ML estimates for materials that may not exist

Task: estimate the ML-DFT-r2SCAN result for the (110) surface of GeS2 (Ibam).
Answer: E_vac − E_VBM 6.63 eV

Q: What does ML-r2SCAN+rVV10 give for the (001) surface of YCoS3 (Pnma)?
A: The E_vac − E_VBM is 5.82 eV.

Q: What does ML-DFT-r2SCAN give for the (11-20) surface of GdYCF2 (P3m1)?
A: The E_vac − E_VBM is 3.40 eV.

Task: estimate the ML-DFT-r2SCAN result for the (11-20) surface of Ca3MgCdO5 (P3m1).
Answer: E_vac − E_VBM 4.32 eV